# Properties predicted by machine learning for real and hypothetical materials

According to ML-r2SCAN, Ni9CuO10 (P-3m1, trigonal) has a formation enthalpy of -1.15 eV per atom.
According to ML-r2SCAN, Ba4Pa5AlPt3W (Cmmm) has a B0 of 43.4 GPa.
At the ML-r2SCAN level, the (0001) surface of RbNbO3 (R-3c) shows a surface energy of 0.33 J/m2.
According to ML-r2SCAN, H and C on each other's sites in C27H41NO8S (P1) (charge: 0) has an antisite pair formation energy (nearby sites) of 0.29 eV.